Crystal; Symmetry; Functional; Result
Al6In4Te5N20; I4/m; ML-DFT-HSE06; electronic polarisability 57.2 Å³ per formula unit
Ca2AgPd; Cmcm; ML-DFT-r2SCAN; longitudinal sound speed 3.82 km/s
Ba₃In₄Pt₄; Immm, No. 71; ML-DFT-r2SCAN; lowest plasma frequency 2.76 eV
CrO₄Zn; C2/m, No. 12; ML-DFT-r2SCAN; birefringence 0.080
fresnoite-type H₈N₂O₈V₃; -; ML-r²SCAN+U and HSE06; largest thickness coupling k2 7.07 %
NaO2; Pbca; ML-DFT-r2SCAN; widest phonon gap 671 cm-1
Ni4Sb12Pd3Rh2; Pa-3; ML-DFT-r2SCAN; Curie Weiss temperature 51 K
NbSr₅; Cm, No. 8; ML-DFT-r2SCAN; Young's modulus 21.2 GPa